Predictions of a model fitted to DFT for materials that may not exist (not first-principles results):

Calculations on glassy SnO2-BaO-SiO2-Ga2O3 (molar ratio 47.1:30.4:17.8:4.7) with ML-r2SCAN+rVV10 (remark: a learned potential made the glass) yield a tensile modulus of 71 GPa.